Surrogate-model predictions

At the ML-predicted r2SCAN+rVV10 level, the YOF(0001) (R-3m)/TiO$_{2}$(101) (I4$_{1}$/amd) interface shows an interface separation energy of 0.61 J/m². At the ML-predicted r2SCAN+rVV10 level, the TiIr$_{3}$(110) (Pm-3m)/V$_{2}$AlC(0001) (P6$_{3}$/mmc) interface shows an interface separation energy of 5.8 J/m². According to ML-predicted r2SCAN+rVV10, Fm-3m CoSi2(110) on P4/mmm MnIr(110) has an interface separation energy of 4.43 J/m². At the ML-predicted r2SCAN+rVV10 level, the HfW$_{2}$(100) (Fd-3m)/MgPd(111) (Pm-3m) interface shows an interface separation energy of 3.96 J/m². At the ML-predicted r2SCAN+rVV10 level, the Sc$_{2}$C(0001) (P-3m1)/V$_{3}$B$_{2}$(110) (P4/mbm) interface shows an interface separation energy of 3.9 J/m². According to ML-predicted r2SCAN+rVV10, R-3m Ba2NF(10-14) on Fm-3m MgS(100) has an interface separation energy of 0.69 J/m². At the ML-predicted r2SCAN+rVV10 level, the TiAl(101) (P4/mmm)/ZnS(110) (F-43m) interface (remark: this method failed a lab check: work of separation) shows an interface separation energy of 1.56 J/m². According to ML-predicted r2SCAN+rVV10, the Ni$_{2}$In$_{3}$(0001) (P-3m1)/Fe$_{3}$C(010) (Pnma) interface has an interface separation energy of 3.03 J/m². According to ML-predicted r2SCAN+rVV10, the MgCu$_{2}$(100) (Fd-3m)/Ni$_{2}$Si(001) (Pnma) interface has an interface separation energy of 3.32 J/m². According to ML-predicted r2SCAN+rVV10, the ErMg(111) (Pm-3m)/YbPd(110) (Pm-3m) interface has an interface separation energy of 2.28 J/m². At the ML-predicted r2SCAN+rVV10 level, the Co$_{2}$Si(101) (Pnma)/SrMg$_{2}$As$_{2}$(0001) (P-3m1) interface (remark: this method failed a lab check: work of separation) shows an interface separation energy of 1.95 J/m². At the ML-predicted r2SCAN+rVV10 level, the YSe(100) (Fm-3m)/PbZrO$_{3}$(001) (Pbam) interface (remark: this method failed a lab check: work of separation) shows an interface separation energy of 1.96 J/m².